Output of a DFT surrogate (not calculations).

Formula & Symmetry & Theory & Remark & Result \\
\hline
DyB2Se4F(102) slab & P21/c, no. 14 & ML-r2SCAN & 4f levels left out & ionization potential 5.85 eV \\
Tl3Hf on amorphous Al2O3 & - & ML-r2SCAN & a learned potential made the glass; this method failed a lab check & eWF 3.78 eV \\
BaSrZrSnO6 & P4/nmm & ML-r2SCAN & - & hole effective mass 2.17 m_0 \\
Ca$_{2}$RuAu$_{3}$Si$_{4}$ & P-4m2 & ML-r2SCAN & - & estimated bandgap 0.00 eV \\